Estimated by a model fitted to DFT

Calculations on tetragonal InGaP₂ (100) [zincblende (110)] on spinel zinc thioaluminate (110) with ML-r2SCAN+rVV10 yield an interfacial work of separation of 0.65 J/m2.